Values estimated by a neural network for known or invented materials

Q: What does ML-r2SCAN give for AlZn2SbO6 (R3, #146)?
A: The max. shear d coefficient is 4 pC/N.

Q: What does ML-r2SCAN+U and HSE06 give for Fe2O2F3 (Cc, #9)?
A: The max. shear d coefficient is 13 pC/N.

Task: estimate the ML-r2SCAN result for LiNH2 (I-4, #82).
Answer: max. shear d coefficient 9 pC/N

Task: estimate the ML-r2SCAN result for AlBaH5 (Pna21, #33).
Answer: max. shear d coefficient 20 pC/N

Task: estimate the ML-r2SCAN+U and HSE06 result for TaMn2O6 (Cm).
Answer: max. shear d coefficient 12 pC/N

Task: estimate the ML-r2SCAN+rVV10 and r2SCAN result for Cs4Sb2O5 (Cm, #8).
Answer: max. shear d coefficient 15 pC/N

Task: estimate the ML-r2SCAN+rVV10 and r2SCAN result for SbS2 (C2).
Answer: max. shear d coefficient 104 pC/N

Task: estimate the ML-r2SCAN and HSE06 result for Ga3Al2N5 (C2).
Answer: max. shear d coefficient 2.8 pC/N

Task: estimate the ML-r2SCAN+rVV10 and r2SCAN result for VTaAg6Se8 (P-4m2, #115).
Answer: max. shear d coefficient 14 pC/N

Q: What does ML-r2SCAN+rVV10 and r2SCAN give for SnRbSb (R3m, #160)?
A: The max. shear d coefficient is 9 pC/N.

Q: What does ML-r2SCAN give for Ga2CaO4 (R3m, #160)?
A: The max. shear d coefficient is 16 pC/N.

Task: estimate the ML-r2SCAN+rVV10 and r2SCAN result for ordered Zn0.75Cd0.25SiAg2S4 (C2, #5).
Answer: max. shear d coefficient 15 pC/N

Task: estimate the ML-r2SCAN result for GaCdCrS3 (Cm, #8).
Answer: max. shear d coefficient 12 pC/N

Task: estimate the ML-r2SCAN and HSE06 result for FeSc7La3S16 (Imm2, #44).
Answer: max. shear d coefficient 14 pC/N

Q: What does ML-r2SCAN give for La6Al2SiSe14 (P3)?
A: The max. shear d coefficient is 16 pC/N.

Q: What does ML-r2SCAN+rVV10 and r2SCAN give for LiGaGeSe4 (Pm)?
A: The max. shear d coefficient is 8 pC/N.